Machine-learning estimates, not calculations

ML-estimated r²SCAN+rVV10 predicts that the cubic LaMg (110)/monoclinic Pt₆Si₅ (001) interface has an ideal work of separation of 3.36 J m-2.

ML-estimated r²SCAN+rVV10 predicts that P63/mmc Hf(10-11) on I4/mmm Hf3Te2(001) has an ideal work of separation of 1.65 J m-2.

ML-estimated r²SCAN+rVV10 predicts that the hexagonal Tc (101̄1)/cubic ScNi₂ (110) interface has an ideal work of separation of 4.65 J m-2.

ML-estimated r²SCAN+rVV10 predicts that the orthorhombic Mo₂C (010)/cubic YbIn (110) interface has an ideal work of separation of 3.16 J m-2.

ML-estimated r²SCAN+rVV10 predicts that the tetragonal Mo₅Si₃ (100)/tetragonal Ba₂PbO₄ (001) interface (remark: this method failed a lab check: work of separation) has an ideal work of separation of 3.1 J m-2.

ML-estimated r²SCAN+rVV10 gives the cubic FeRh (110)/cubic Rb₂Se (110) interface (remark: this method failed a lab check: work of separation) an ideal work of separation of 0.88 J m-2.

ML-estimated r²SCAN+rVV10 gives the cubic ScRh₃ (100)/orthorhombic PdSi (101) interface an ideal work of separation of 3.89 J m-2.

ML-estimated r²SCAN+rVV10 gives the cubic CuAu₃ (110)/cubic LuRh₂ (100) interface an ideal work of separation of 3.67 J m-2.

ML-estimated r²SCAN+rVV10 predicts that the hexagonal Ti₂AlC (0001)/rhombohedral MgCN₂ (112̄0) interface (remark: this method failed a lab check: work of separation) has an ideal work of separation of 2.16 J m-2.

ML-estimated r²SCAN+rVV10 gives the cubic TiTc (100)/cubic BaSe (100) interface (remark: this method failed a lab check: work of separation) an ideal work of separation of 1.33 J m-2.

ML-estimated r²SCAN+rVV10 predicts that the cubic Ti₃AlN (100)/tetragonal ZnIn₂Te₄ (001) interface (remark: this method failed a lab check: work of separation) has an ideal work of separation of 1.86 J m-2.

ML-estimated r²SCAN+rVV10 gives the cubic Rb₂Te (111)/orthorhombic CaNb₂O₄ (010) interface an ideal work of separation of 1.04 J m-2.

ML-estimated r²SCAN+rVV10 gives the orthorhombic InOF (101)/tetragonal PrOI (001) interface an ideal work of separation of 0.36 J m-2.

ML-estimated r²SCAN+rVV10 gives the tetragonal K₂UO₄ (001)/cubic PbS (111) interface an ideal work of separation of 0.28 J m-2.

ML-estimated r²SCAN+rVV10 predicts that the monoclinic PrCuS₂ (001)/tetragonal HfO₂ (101) interface has an ideal work of separation of 0.96 J m-2.

ML-estimated r²SCAN+rVV10 predicts that the hexagonal LaZn₅ (101̄0)/tetragonal YB₄ (100) interface has an ideal work of separation of 2.47 J m-2.

ML-estimated r²SCAN+rVV10 gives the cubic MgCu₂ (110)/tetragonal Sr₄As₂O (001) interface (remark: this method failed a lab check: work of separation) an ideal work of separation of 1.46 J m-2.

ML-estimated r²SCAN+rVV10 gives Os (0001)/bismite-structured Bi₂O₃ (010) (remark: this method failed a lab check: a work of adhesion's change between two substrates) an ideal work of separation of 1.12 J m-2.

ML-estimated r²SCAN+rVV10 predicts that P63/mmc Ti2InN(0001) on Fd-3m HfMo2(100) has an ideal work of separation of 4.48 J m-2.

ML-estimated r²SCAN+rVV10 gives the orthorhombic CaPtO₃ (110)/cubic MgSc₂S₄ (110) interface an ideal work of separation of 2.31 J m-2.

ML-estimated r²SCAN+rVV10 gives the rhombohedral CrBr₃ (0001)/cubic Xe (111) interface an ideal work of separation of 0.15 J m-2.

ML-estimated r²SCAN+rVV10 predicts that the tetragonal WO₃ (001)/tetragonal SrZnF₄ (001) interface has an ideal work of separation of 0.64 J m-2.

ML-estimated r²SCAN+rVV10 predicts that the orthorhombic Zn₂SnO₄ (010) [spinel (110)]/orthorhombic CaCl₂ (010) interface has an ideal work of separation of 1.04 J m-2.

ML-estimated r²SCAN+rVV10 gives Fm-3m Al(100) on R-3 La4Ti3O12(0001) (remark: this method failed a lab check: work of separation) an ideal work of separation of 0.85 J m-2.

ML-estimated r²SCAN+rVV10 predicts that Zn(0001) on YB-ended YB2(11−21) (aluminium diboride structure) (remark: this method has passed no lab check, and failed one on pairs that react) has an ideal work of separation of 1.81 J m-2.

ML-estimated r²SCAN+rVV10 predicts that the tetragonal HfSiS (001)/hexagonal Be (101̄1) interface has an ideal work of separation of 0.55 J m-2.

ML-estimated r²SCAN+rVV10 gives Pa-3 MgTe2(100) on P63/mmc BaNiO3(11-20) an ideal work of separation of 0.91 J m-2.

ML-estimated r²SCAN+rVV10 predicts that the orthorhombic YGe₃ (010)/cubic Ta (111) interface has an ideal work of separation of 4.51 J m-2.

ML-estimated r²SCAN+rVV10 predicts that the hexagonal Nb₃Se₄ (101̄0)/cubic BeS (110) interface (remark: this method failed a lab check: work of separation) has an ideal work of separation of 1.14 J m-2.

ML-estimated r²SCAN+rVV10 predicts that Pm-3m ScPt3(110) on I4/m Ti5Te4(110) has an ideal work of separation of 2.38 J m-2.

ML-estimated r²SCAN+rVV10 gives the tetragonal PdHg (101)/orthorhombic Si₂N₂O (110) interface (remark: this method failed a lab check: work of separation) an ideal work of separation of 1.28 J m-2.

ML-estimated r²SCAN+rVV10 gives the cubic Xe (111)/orthorhombic Y₃TaO₇ (110) interface an ideal work of separation of 0.24 J m-2.